| compound | functional | remark | Schottky barrier Φn [eV] |
|---|---|---|---|
| TaC(100)/ML InSe junction | ML-r²SCAN+rVV10 with HSE06 band edges | this method failed a lab check | 0.0 |